Learned estimates of DFT results for known or invented materials (not simulated directly)

Within ML-r²SCAN, orthorhombic W26S53 [Pbca, No. 61] is found to have a B_0 of 43.1 GPa.